Within ML-DFT-r2SCAN, In and Ni on each other's sites in SmNiIn5 [P4/mmm] (charge: 0) is found to have a swap energy ΔE_swap for two nearby atoms of 1.99 eV.

Within ML-DFT-r2SCAN, triclinic ZrC2O5(20-1) [P-1, No. 2] (from the bulk band edges) is found to have a VBM depth below vacuum of 7.59 eV.

Within ML-r2SCAN+rVV10, orthorhombic EuPb2GeSe4 [I222, No. 23] is found to have an electron effective mass of 0.43 m₀.

trigonal TlCrWO6 [P312, No. 149] was studied in ML-r2SCAN+U, where its hole eff. mass equals 5.5 m₀.

hexagonal AlN(11-20) contacted by CuAu-I-type MnPt(110) was studied in ML-r2SCAN+rVV10 with HSE06 band edges (remark: this method failed a lab check), where its electron Schottky barrier equals 3.08 eV.

orthorhombic YMg2Ru(021) [Cmcm, No. 63] was studied in ML-DFT-r2SCAN, where its workfunction equals 3.07 eV.

cubic LiIr2Ge [Fm-3m, No. 225] was studied in ML-DFT-r2SCAN, where its E_form equals -0.39 eV atom⁻¹.

tetragonal CaMg3Au4(113) [P4/mmm, No. 123] was studied in ML-DFT-r2SCAN, where its surface energy per unit area equals 0.87 J/m2.

Within ML-DFT-HSE06, hexagonal RhBO3 [P6_322, No. 182] is found to have a static dielectric constant of 8.1.

a CuZn(110) coating on Ti-terminated Ti2SnC(0001) was studied in ML-r2SCAN+rVV10 (remark: this method failed a lab check), where its reversible work per unit area to separate the interface into two free surfaces equals 4.01 J/m2.

Within ML-r2SCAN with HSE06 band edges, an O interstitial (O_i) in monoclinic Sc3Al5O12 [Pm, No. 6] (at the chemical potential limit most favorable to the defect) (remark: further charges may be stable) is found to have a formation energy (EF = Eg/2) of 2.28 eV.

MgCu2-type PuAl2 was studied in ML-DFT-r2SCAN, where its estimated energy gap equals 0.00 eV.

Within ML-HSE06 + spin-orbit coupling, the interface of Si0.25Ge0.65625Sn0.09375 with Si on a (001) Ge substrate (remark: this method failed a lab check) is found to have a valence-band edge of Si0.25Ge0.65625Sn0.09375 above that of Si of 0.49 eV.

Within ML-DFT-r2SCAN, tetragonal LaTh2MgSc4Ru [P-42m, No. 111] is found to have a shear modulus of 27.0 GPa.

monoclinic W5Re2O22 [C2, No. 5] was studied in ML-r2SCAN+U, where its estimated energy gap equals 2.35 eV.

trigonal ZnTiAl(PO4)3 [P-3m1, No. 164] was studied in ML-r2SCAN+U, where its hole eff. mass equals 2.44 m₀.